Estimated by a model fitted to DFT

AlN, Vac(N)–Mo(Al) center by ML-predicted HSE06 hybrid DFT → binding energy of the complex (> 0 is attractive) for Mo(Al)[-1] + Vac(N)[0] → (Mo(Al)–Vac(N))[-1] 3.1 eV
4H-SiC in P63mc, B on Si's site next to Sb on C's site by surrogate HSE06 hybrid DFT → binding energy of the complex (> 0 is attractive) for B(Si)[0] + Sb(C)[+2] → (B(Si)–Sb(C))[+2] 2.38 eV
bixbyite Sc2O3, Ca(Sc)–C(Sc) center by ML-HSE06 hybrid DFT → binding energy of the complex (> 0 is attractive) for neutral pair from neutral constituents 4.8 eV
alpha-quartz GeO2 in P3121, interstitial C next to interstitial K by ML-HSE06 hybrid DFT (remark: shallow levels aren't counted) → (+3/+2) level relative to the valence band maximum 2.43 eV
GaN, Li(i)–H(i) center by estimated HSE06 hybrid DFT → binding energy of the complex (> 0 is attractive) for H(i)[+1] + Li(i)[+1] → (H(i)–Li(i))[+2] -0.23 eV
ZnGaInO4 in P2/m, Ge(In)–Al(Ga) center, atomically ordered alloy by estimated HSE06 hybrid DFT → binding energy of the complex (> 0 is attractive) for Al(Ga)[0] + Ge(In)[+1] → (Al(Ga)–Ge(In))[+1] -0.02 eV
alpha-Al2O3, Vac(Al)–Vac(Al) center by ML-HSE06 hybrid DFT → binding energy of the complex (> 0 is attractive) for Vac(Al)[-1] + Vac(Al)[0] → (Vac(Al)–Vac(Al))[-1] 1.37 eV
β-Ga2O3, S(O)–Ni(Ga) center by ML-predicted HSE06 hybrid DFT (remark: shallow levels aren't counted) → (+1/-1) level relative to the valence band maximum 2.2 eV
rhombohedral LaAlO3 in R-3c, Nb on Al's site next to P on La's site by ML-estimated HSE06 hybrid DFT → binding energy of the complex (> 0 is attractive) for Nb(Al)[0] + P(La)[-3] → (Nb(Al)–P(La))[-3] 1.61 eV
GaP, diffusion of interstitial Be, q=+2 by ML-estimated HSE06 hybrid DFT → migration barrier 0.77 eV
Si, Na(i)–Ag(Si) center by ML-predicted HSE06 hybrid DFT → binding energy of the complex (> 0 is attractive) for neutral pair from neutral constituents 1.14 eV
ordered Hf0.5Zr0.5O2 in Pc, W(Hf)–As(Zr) center, atomically ordered alloy by ML-HSE06 hybrid DFT → binding energy of the complex (> 0 is attractive) for Fermi level at the host's own trapped hole's level 0.26 eV
zinc-blende GaAs in F-43m, Sn on Ga's site next to interstitial N by ML-predicted HSE06 hybrid DFT → binding energy of the complex (> 0 is attractive) for E_F = E_v + E_g/2 0.52 eV
h-BN in P63/mmc, Se on N's site next to a vacancy of N by ML-HSE06 hybrid DFT (remark: shallow levels aren't counted) → (+1/0) level relative to the valence band maximum 2.72 eV
sinoite (Si2N2O), Vac(Si)–Ca(Si) center by estimated HSE06 hybrid DFT (remark: shallow levels aren't counted) → (-4/-5) level relative to the valence band maximum 4.69 eV
2H-WSe2 in P63/mmc, C on Se's site next to Cl on Se's site by surrogate HSE06 hybrid DFT → binding energy of the complex (> 0 is attractive) for C(Se)[0] + Cl(Se)[+1] → (C(Se)–Cl(Se))[+1] 0.15 eV